crystal	symmetry	functional	total (electronic + ionic) dielectric constant
LaZnO2	P6_3/mmc	ML-r2SCANh	14.6
NaTlZrF6	P-31c	ML-r2SCAN	9.7
NdPr(BO3)2	I4_1/amd	ML-r2SCAN	11.8
Ga5CuGeTe9S4	P-1	ML-r2SCAN	14.2
Al2PAs	P-4m2	ML-r2SCAN and r2SCAN+rVV10	9.9
cubic spinel Cd2GeO4	-	ML-PBEsol+U	12.0
Sr2MnMoO6	P1	ML-r2SCAN+U and HSE06	31.5
Mg2ZnS3	Cmc2_1	ML-r2SCAN	7.0
BaMoB2Se6	P1	ML-r2SCAN	13.2
Ba3WO6	I4_1/a	ML-r2SCAN+U, with HSE06's ε∞	25.0
MnRe2SnI2O16	P-1	ML-r2SCAN+U and HSE06	9.5
UCrMoO9	C2	ML-r2SCAN	10.1
Sr3Ti2V3H6O7	I4/mcm	ML-r2SCAN	20.8
AgAu4I3Br2	C2221	ML-HSEsol	6.00
SrBeTe2S3	R-3c	ML-r2SCAN+rVV10	16.4
Ba3HfO5	P4/nmm	ML-LDA	26.7
HgTaO2F2	P1	ML-r2SCAN+rVV10	21.4
Ba6PoO8	Fm-3m	ML-PBEsol+U	34.1
Rb2NaTaS4	P-1	ML-r2SCAN and r2SCAN+rVV10	6.7
Bi3LaO6	R-3	ML-r2SCAN	32.9
Sr2CdRhO6	I4/m	ML-r2SCAN+U and PBEsol+U	30.3
NaBiTe2	I4_1/amd	ML-HSEsol	111
InGaAs2S2	Pm	ML-r2SCAN and r2SCAN+rVV10	10.4
Rb2SnS3	C2/m	ML-r2SCAN+rVV10 and HSE06	6.9
LaMoO4F	P21/c	ML-r2SCAN and HSE06	11.6
NaCo(SO4)Pd·2H2O	P2_1/m	ML-r2SCAN+U and HSE06	6.7
La3ScO6	R-3	ML-r2SCAN	17.6
Hf7Ta8CN8O24	P21/c	ML-r2SCAN	21.0
Li2ZrF6	C2/c	ML-r2SCAN	9.3
Sr2LaTaO6	Pc	ML-r2SCAN	27.7
Ti5WO13	P2_1/c	ML-HSE06	155
BaZnFe6O11	R-3m	ML-r2SCAN+U, with HSE06's ε∞	20.7